Surrogate-model predictions

{"compound": "ferroelectric orthorhombic HfO2", "system": "pair made of silicon on the hafnium site and tungsten on the hafnium site (Si_{Hf}–W_{Hf})", "method": "surrogate DFT-HSE06", "pairing energy for Si_{Hf}^{-2} + W_{Hf}^{-6} ⇌ (Si_{Hf}-W_{Hf})^{-8} (energy cost of separating the pair) [eV]": -0.93}